formula & symmetry & method & E_coh with spin-orbit coupling [eV per atom] \\
\hline
In2NiPtGa4 & Amm2 & ML-r²SCAN & 3.43 \\
Cs4PtP2 & P-1 & ML-r2SCAN+rVV10 & 2.79 \\
Ba2AlZn2F11 & C2/m & ML-r²SCAN & 4.85 \\
B2HN3PbO & Pbca & ML-r2SCAN+rVV10 & 5.29 \\
ScMg6Zr & P4/mmm & ML-r²SCAN & 2.48 \\
CuNiPtRh & P4mm & ML-r²SCAN & 4.78 \\
Na2SbAt3F2 & P-1 & ML-r2SCAN+rVV10 & 2.67 \\
CsLiZnSe2 & I-4m2 & ML-r2SCAN+rVV10 & 3.12 \\
CaSnSe2 & P21/c & ML-r²SCAN & 3.83 \\
YTa3Ti4Fe13 & R-3 & ML-r²SCAN & 5.12 \\
K2Al2Tl2InF17 & P1 & ML-r²SCAN & 4.16 \\
HgIr2 & Fd-3m & ML-r²SCAN & 4.22 \\
Sc4AlSb5 & Immm & ML-r2SCAN+rVV10 & 4.28 \\
Ca2Cu3BaSb4 & P-4m2 & ML-r²SCAN & 3.45 \\
C5H11PN2F4 & P-1 & ML-r2SCAN+rVV10 & 4.28 \\
Nb5Zn5Cu4MoAs2 & P-4m2 & ML-r²SCAN & 4.09 \\